Estimates for ideal, clean interfaces

Task: estimate the ML-predicted r²SCAN+rVV10 result for the C15 YPt$_2$ (100)/cubic LaRh$_2$ (100) interface.
Answer: work of separation 4.34 J/m²

Task: estimate the ML-predicted r²SCAN+rVV10 result for the cubic TiRu (110)/cubic CoSi (100) interface.
Answer: work of separation 4.59 J/m²

Task: estimate the ML-predicted r²SCAN+rVV10 result for the cubic Nb$_3$Sn (100)/tetragonal BaHI (001) interface (remark: this method failed a lab check: work of separation).
Answer: work of separation 0.49 J/m²

Task: estimate the ML-predicted r²SCAN+rVV10 result for P63/mmc Ru(0001) on I-42m Ag2BaGeS4(100) (remark: this method failed a lab check: work of separation).
Answer: work of separation 1.8 J/m²

Task: estimate the ML-predicted r²SCAN+rVV10 result for R-3m CsICl2(01-12) on P3121 Te(10-10).
Answer: work of separation 0.2 J/m²

Q: What does ML-predicted r²SCAN+rVV10 give for the fcc Cu (110)/C15 YNi$_2$ (111) interface?
A: The work of separation is 3.3 J/m².

Q: What does ML-predicted r²SCAN+rVV10 give for the cubic AuZn (110)/orthorhombic Zn$_2$SnO$_4$ (100) [spinel (110)] interface (remark: this method failed a lab check: work of separation)?
A: The work of separation is 1.64 J/m².

Q: What does ML-predicted r²SCAN+rVV10 give for the orthorhombic PdGe (101)/tetragonal BaS$_3$ (100) interface (remark: this method failed a lab check: work of separation)?
A: The work of separation is 1.07 J/m².